Estimated by a model fitted to DFT

| Formula | Space group | Case | Functional | Result |
|---|---|---|---|---|
| zincblende CSi | - | (Ag(C)–V(C)) defect complex | estimated HSE06 | pairing energy (positive = bound) for Ag(C)⁻ + V(C)²⁺ → (Ag(C)–V(C))⁺ 3.26 eV |
| beta-N₄Si₃ | - | (Sn(Si)–V(Si)) defect complex | ML-HSE06 | pairing energy (positive = bound) for Sn(Si)²⁻ + V(Si)⁴⁻ → (Sn(Si)–V(Si))⁶⁻ -1.76 eV |
| 2H-WS2 | P63/mmc | Ca on W's site next to Fe on W's site | estimated HSE06 | pairing energy (positive = bound) for EF at the CBM -1.03 eV |
| monoclinic O₂Zr | #14 | (Mn(Zr)–N(O)) defect complex | ML-HSE06 | pairing energy (positive = bound) for neutral defects 1.15 eV |
| diamond-cubic Ge | - | (Ga(Ge)–Sb(Ge)) defect complex | ML-predicted HSE06 | pairing energy (positive = bound) for Ga(Ge)⁻ + Sb(Ge)⁺ → (Ga(Ge)–Sb(Ge))⁰ 0.44 eV |
| bixbyite In2O3 | Ia-3 | Ca on In's site next to F on O's site | ML-predicted HSE06 | pairing energy (positive = bound) for EF at midgap 0.73 eV |
| C | Fd-3m | Se on C's site next to Sn on C's site | ML-predicted HSE06 | pairing energy (positive = bound) for Se(C)⁰ + Sn(C)⁰ + e⁻ → (Se(C)–Sn(C))⁻ -0.94 eV |
| molybdenite (MoS₂) | #194 | (Beᵢ–Fᵢ) defect complex | ML-HSE06 | pairing energy (positive = bound) for Beᵢ²⁺ + Fᵢ⁻ → (Beᵢ–Fᵢ)⁺ 1.14 eV |
| cubic InP | #216 | (As(In)–Si(In)) defect complex | ML-HSE06 | pairing energy (positive = bound) for As(In)⁰ + Si(In)⁺ → (As(In)–Si(In))⁺ 0.19 eV |
| zircon (O₄SiZr) | - | (N(O)–N(O)) defect complex | ML-HSE06 | pairing energy (positive = bound) for N(O)⁰ + N(O)⁰ → (N(O)–N(O))⁰ 1.19 eV |
| HfO₂ | #29 | (C(Hf)–Hᵢ) defect complex | ML-estimated HSE06 | pairing energy (positive = bound) for C(Hf)⁴⁻ + Hᵢ⁻ → (C(Hf)–Hᵢ)⁵⁻ 1.4 eV |
| wurtzite AlN | - | (As(N)–Nb(Al)) defect complex | estimated HSE06 | pairing energy (positive = bound) for neutral defects 0.72 eV |
| MgO | Fm-3m | Na on Mg's site next to P on O's site | surrogate HSE06 | pairing energy (positive = bound) for Na(Mg)⁻ + P(O)⁺ → (Na(Mg)–P(O))⁰ 0.68 eV |
| Si2N2O | Cmc21 | N on O's site next to a vacancy of Si | surrogate HSE06 | pairing energy (positive = bound) for N(O)⁰ + V(Si)⁰ → (N(O)–V(Si))⁰ 2.26 eV |
| HfZrO4 | Pc | P on Hf's site next to interstitial Na, an ordered alloy | surrogate HSE06 | pairing energy (positive = bound) for P(Hf)⁻ + Naᵢ⁺ → (P(Hf)–Naᵢ)⁰ 0.86 eV |
| wurtzite OZn | #186 | (V(Zn)–Mnᵢ) defect complex | ML-HSE06 | pairing energy (positive = bound) for neutral defects 6.1 eV |
| GaInO₄Zn | #10 | (La(Ga)–Mg(In)) defect complex, chemically ordered alloy | ML-estimated HSE06 | pairing energy (positive = bound) for La(Ga)⁰ + Mg(In)⁰ → (La(Ga)–Mg(In))⁰ 0.41 eV |
| α-Al2O3 | R-3c | Nb on Al's site next to Sc on Al's site | ML-HSE06 | pairing energy (positive = bound) for Nb(Al)⁻ + Sc(Al)⁰ → (Nb(Al)–Sc(Al))⁻ 0.64 eV |
| tetragonal GeO₂ | - | (Zn(Ge)–V(Ge)) defect complex | ML-predicted HSE06 | pairing energy (positive = bound) for Zn(Ge)⁰ + V(Ge)⁰ → (Zn(Ge)–V(Ge))⁰ 1.61 eV |
| HfSiO4 | I41/amd | vacancy of O next to a vacancy of O | estimated HSE06 | pairing energy (positive = bound) for V(O)²⁻ + V(O)⁻ → (V(O)–V(O))³⁻ 0.69 eV |
| fluorite CeO₂ | - | (Ni(Ce)–V(Ce)) defect complex | ML-estimated HSE06 | pairing energy (positive = bound) for Ni(Ce)⁰ + V(Ce)⁻ → (Ni(Ce)–V(Ce))⁻ 1.09 eV |
| hexagonal GaN | - | (V(N)–Liᵢ) defect complex | estimated HSE06 | pairing energy (positive = bound) for EF at the CBM 1.29 eV |
| zincblende SZn | - | (Ta(Zn)–V(Zn)) defect complex | estimated HSE06 | pairing energy (positive = bound) for neutral defects 2.55 eV |
| ZB AsGa | - | (W(Ga)–Zr(Ga)) defect complex | ML-predicted HSE06 | pairing energy (positive = bound) for W(Ga)⁻ + Zr(Ga)⁺ → (W(Ga)–Zr(Ga))⁰ 0.45 eV |
| Si-I | - | (Ga(Si)–P(Si)) defect complex | ML-estimated HSE06 | pairing energy (positive = bound) for EF at midgap 0.78 eV |
| beta-Ga₂O₃ | - | (Cd(Ga)–Niᵢ) defect complex | ML-HSE06 | pairing energy (positive = bound) for Cd(Ga)⁻ + Niᵢ⁺ → (Cd(Ga)–Niᵢ)⁰ 0.66 eV |
| zinc-blende SiGe | F-43m | Mg on Si's site next to Sn on Ge's site, an ordered alloy | estimated HSE06 | pairing energy (positive = bound) for neutral defects 0.32 eV |
| rhombohedral LaAlO3 | R-3c | Ge on La's site next to Mn on La's site | ML-predicted HSE06 | pairing energy (positive = bound) for Ge(La)⁺ + Mn(La)⁺ → (Ge(La)–Mn(La))²⁺ 0.26 eV |
| alpha-quartz SiO2 | P3221 | Ge on Si's site next to P on Si's site | ML-HSE06 | pairing energy (positive = bound) for EF at midgap 0.09 eV |
| rutile O₂Ti | - | (Cl(O)–Fᵢ) defect complex | estimated HSE06 | pairing energy (positive = bound) for Cl(O)⁺ + Fᵢ⁺ → (Cl(O)–Fᵢ)²⁺ 0.46 eV |
| hexagonal BN | - | (Ti(B)–Oᵢ) defect complex | surrogate HSE06 | pairing energy (positive = bound) for neutral defects 2.05 eV |